ML estimates for materials that may not exist (not simulated directly).

We ran ML-DFT (r2SCAN) on C$_8$H$_8$CdN$_6$S$_2$ (space group P2$_1$/c, No. 14) (at 300 K) and found that its monoisotopic lattice thermal conductivity is 0.9 W/(m·K).
We ran ML-DFT (r2SCAN) on a dilute Mg solute in Cr (space group Im-3m) and found that its solution energy relative to the elemental solute is 1.3 eV.